Estimates for ideal, clean interfaces

estimated r2SCAN+rVV10 predicts that orthorhombic perovskite NaMgF₃(010) with a kagome CoSn(101̄0) overlayer (remark: this method failed a lab check: work of separation) has a work of separation of 0.76 J/m².

estimated r2SCAN+rVV10 gives tetragonal TiAl(101) with a bcc Ta(110) overlayer a work of separation of 4.21 J/m².

estimated r2SCAN+rVV10 predicts that Co(0001) on CoSi2(110) (fluorite structure) (remark: this method has passed no lab check, and failed one on pairs that react) has a work of separation of 4.3 J/m².

estimated r2SCAN+rVV10 gives Fm-3m Ir(111) on Cmcm TaB(111) a work of separation of 5.42 J/m².

estimated r2SCAN+rVV10 predicts that Pm-3m KZnF3(100) on Fm-3m LiCl(100) has a work of separation of 0.52 J/m².

estimated r2SCAN+rVV10 predicts that Pm-3m SrMg(111) on Fd-3m LiZn(111) has a work of separation of 1.3 J/m².

estimated r2SCAN+rVV10 predicts that the Ni(001)–Mo₂C(110) (ζ-Fe2N type) interface (remark: this method has passed no lab check, and failed one on pairs that react) has a work of separation of 4.23 J/m².

estimated r2SCAN+rVV10 predicts that rhombohedral MgCN₂(011̄2) with a rhombohedral RbHoSe₂(101̄1) overlayer has a work of separation of 0.3 J/m².

estimated r2SCAN+rVV10 gives cubic LaSn₃(110) with a monoclinic Ta₂Se₃(101̄) overlayer a work of separation of 0.87 J/m².

estimated r2SCAN+rVV10 predicts that trigonal MgI₂(0001) with a C49 ZrSi₂(021) overlayer (remark: this method failed a lab check: work of separation) has a work of separation of 0.27 J/m².

estimated r2SCAN+rVV10 predicts that Cd(0001) on Ca-ended CaSnO3(010) (orthorhombic perovskite structure) (remark: this method failed a lab check: a work of adhesion's change between two substrates) has a work of separation of 0.72 J/m².

estimated r2SCAN+rVV10 gives cubic BP(100) with a tetragonal XeIF₇(001) overlayer a work of separation of 1.4 J/m².

estimated r2SCAN+rVV10 gives P4/mmm FePt(001) on Pm-3m BaMoO3(110) a work of separation of 2.47 J/m².

estimated r2SCAN+rVV10 gives R-3m Ba3Nb2O8(0001) on P-3m1 Ba5Nb4O15(0001) a work of separation of 1.62 J/m².

estimated r2SCAN+rVV10 gives I41/amd YSi2(103) on Pm-3m RuAl(110) a work of separation of 3.31 J/m².

estimated r2SCAN+rVV10 predicts that β-YSF(0001) with a CsCl-type LiTl(100) overlayer (remark: this method failed a lab check: work of separation) has a work of separation of 1.09 J/m².